- Ta6MnGa2 [P-62m]: ML-GGA-PBEsol resistivity at 300 K 48 μΩ cm
- PrSTe [P4/nmm], neutral V_{Te} center, tellurium-rich environment: ML-r2SCAN+rVV10 defect formation energy 0.5 eV
- Ga0.1875In0.8125As/In0.125Al0.8125Ga0.0625As0.625Sb0.375 on a (001) In0.0625Ga0.9375As substrate: ML-HSE06 + spin-orbit coupling (remark: this method failed a lab check) electron barrier from the first layer into the second 0.8 eV
- glassy 26.6In2O3–53.2SiO2–11.4WO3–8.9MgO (mol%): ML-r2SCAN+rVV10 (remark: a learned potential made the glass) Young's modulus 81 GPa
- scheelite-type calcium tungsten oxide(001) surface: ML-r²SCAN ionization potential 7.9 eV
- Hf2Ru5BaB2 [P4/mbm]: ML-r²SCAN plasma frequency 3.6 eV
- Lu6Ga4Co3Sn3Pd6 [I-42d], (100) surface: ML-RPBE adsorption energy of C by RPBE 2.3 eV
- Li2MgCl4(110) surface [Cmmm]: ML-r2SCAN+rVV10 ionization potential 7.7 eV